Rough figures, taken from calculations and perturbed at random

## gallium nitride (GaN), defect pair of a Ca-for-Ga substitution and an Al-for-Ga substitution
approximate HSE06 results
E_b (> 0 is attractive) for Al(Ga)⁰ + Ca(Ga)⁰ ⇌ (Al(Ga)–Ca(Ga))⁰: 0.14 eV

## baddeleyite-type hafnium oxide, defect pair of a Lu-for-Hf substitution and an In-for-Hf substitution
approximate HSE06 results
E_b (> 0 is attractive) for In(Hf)⁻ + Lu(Hf)⁻ ⇌ (In(Hf)–Lu(Hf))²⁻: -0.34 eV